Machine-learning estimates, not calculations

Task: estimate the ML-estimated r²SCAN+rVV10 result for hexagonal magnesium (10-10)/orthorhombic Ti₆Ge₅ (010).
Answer: W_sep 1.7 J m⁻²

Task: estimate the ML-estimated r²SCAN+rVV10 result for cubic TaIr₃ (100)/CsCl-type PrCd (100).
Answer: W_sep 4.5 J m⁻²

Q: What does ML-estimated r²SCAN+rVV10 give for P-6m2 MoP(10-11) on R-3m KPrS2(10-14) (remark: this method failed a lab check: work of separation)?
A: The W_sep is 1.2 J m⁻².

Task: estimate the ML-estimated r²SCAN+rVV10 result for cubic ruthenium monosilicide (110)/cubic cesium lead fluoride (110).
Answer: W_sep 0.9 J m⁻²

Q: What does ML-estimated r²SCAN+rVV10 give for fcc gold (111)/hexagonal cobalt (10-11)?
A: The W_sep is 3 J m⁻².

Q: What does ML-estimated r²SCAN+rVV10 give for the tungsten (110)–titanium monosilicide (001) interface (remark: this method has passed no lab check, and failed one on pairs that react)?
A: The W_sep is 4 J m⁻².

Task: estimate the ML-estimated r²SCAN+rVV10 result for tetragonal copper dialuminide (110)/hexagonal zirconium diboride (10-11).
Answer: W_sep 2.7 J m⁻²

Task: estimate the ML-estimated r²SCAN+rVV10 result for tetragonal hafnium oxide (001)/orthorhombic silicon disulfide (010).
Answer: W_sep 0.2 J m⁻²

Q: What does ML-estimated r²SCAN+rVV10 give for cubic LaPb₃ (100)/rhombohedral LaCuO₃ (01-12)?
A: The W_sep is 4.4 J m⁻².

Task: estimate the ML-estimated r²SCAN+rVV10 result for Pm-3n V3Si(110) on P4/mcc NbTe4(110).
Answer: W_sep 3.6 J m⁻²

Task: estimate the ML-estimated r²SCAN+rVV10 result for cubic SrMg (110)/orthorhombic dinickel germanide (001).
Answer: W_sep 2.6 J m⁻²

Task: estimate the ML-estimated r²SCAN+rVV10 result for tetragonal germanium dioxide (100)/tetragonal silver indium selenide (110).
Answer: W_sep 0.5 J m⁻²